tetragonal Li₇V₄AgF₂₄ (I4₁/a) by ML-HSE => electronic permittivity 2.35